Approximate values from a learned model for materials that may not exist:

PrGeBO₅ (space group P3₁); ML-r2SCAN (remark: 4f levels left out); predicted V(∂Eg^dir/∂V) -4.01 eV
C₁₆H₂₀FeN₁₄Se₂ (space group P1̄); ML-r2SCAN+rVV10; predicted V(dE_g/dV) -0.07 eV
AlInN₂ (010) (Pmc2₁) [wurtzite (10-10)] on top of SrTiO₃ (110) (Pm3̄m), lattice match 3; ML-r2SCAN+rVV10; shortest interatomic distance across the interface 2.05 Å
Pd₆IrFe₅ (space group Cmmm); ML-r2SCAN; Debye temperature 354 K
Pb2MnWO6 (space group Pnma); ML-r2SCAN+U; phonon free energy at 1000 K -310 meV atom⁻¹
ThNa₂F₆ (space group P321); ML-HSE06; sub-bandgap reflectance 0.0368
Pt₂Ag₃La (space group Pmc2₁); ML-r2SCAN; R at λ = 450 nm 48.8 %
Al₂NiSc₆ (space group P6̄2m); ML-r2SCAN; current spin polarisation P 9 %